Crystal & Symmetry & Functional & Reflectance (550 nm) [%] \\
\hline
Mg₃Rh₄Al & P4/mmm & ML-r²SCAN & 53.8 \\
Sc4SnN2Se & P-6m2 & ML-r²SCAN & 43.8 \\
PdInS & F-43m & ML-r²SCAN & 37.0 \\
As₄Cu₂S₃ & Amm2 & ML-r²SCAN & 35.7 \\
Ba₈Cu₃In₄C₅ & Immm & ML-r²SCAN+rVV10 & 43.8 \\
Ni₄InN₃ & P6₃/mmc & ML-r²SCAN & 41.9 \\
LaAl₂GeN & Cmcm & ML-r²SCAN & 47.6 \\
ErPt₂Bi₂ & I4/mmm & ML-r²SCAN & 55.1 \\
Ca₂Pt₄HfSi₃ & P-4m2 & ML-r²SCAN & 43.0 \\
PbGa3Bi2 & I41/amd & ML-r²SCAN+rVV10 & 76.2 \\
Li₁₇MgZrSi₁₄ & P3m1 & ML-r²SCAN & 41.2 \\
Au2In & Imm2 & ML-r²SCAN & 75.6 \\
BaNiCoGe2 & I-4m2 & ML-r²SCAN & 43.3 \\
TiPd₅Rh₆ & Immm & ML-r²SCAN & 72.5 \\
Cs₂Ce₂PuSe₆ & C2/m & ML-r²SCAN+rVV10 & 20.0 \\
NdNi4Al8 & I4/mmm & ML-r²SCAN & 48.8 \\
Y2Ga & R3m & ML-r²SCAN & 49.7 \\
Sr₂CuZn₆Al & R-3m & ML-r²SCAN & 64.2 \\
MgAg₅Al₆ & Immm & ML-r²SCAN & 74.9 \\
Ag₂TaF₆ & C2/c & ML-r²SCAN & 9.6 \\
Ca4Y12Co4PdRu2 & Pm & ML-r²SCAN & 52.3 \\
Sr₂PtAg₂ & Amm2 & ML-r²SCAN & 46.6 \\
Zn₅Sn₅Bi₄Pb₆ & R-3m & ML-r²SCAN+rVV10 & 74.7 \\
Mg₂NiRh & Fm-3m & ML-r²SCAN & 60.4 \\